Estimates, from a fitted model

Columns: ML-estimated thermal conductivity k [W/(cm K)]; ML-estimated formation energy [eV/atom]
Ge0.06Si0.94O2: 0.0457, -3.1
Ho1.95Ni0.05O3: 0.068, -3.9
As2B2O9Pb: 0.0335, -1.9
CdSe0.85O0.15: 0.0267, -0.76
Si3N3.7C0.01O0.22: 0.358, -1.3
ZnB2Pb (space group I-42d): 0.221, 0.12
BaK(TmS2)3: 0.0129, -2.3
Yb2GaN3: 0.073, -1.4
Sc10Hg3Te6Se12: 0.0130, -1.4
Al3RhF12: 0.0476, -3.3
Eu2C: 0.0307, -0.24
Ag3VAs7: 0.0097, -0.09
Ba3.18Tb0.82Bi3: 0.0073, -1.1
Si0.91Ga0.09 (space group Fd-3m): 0.206, -0.02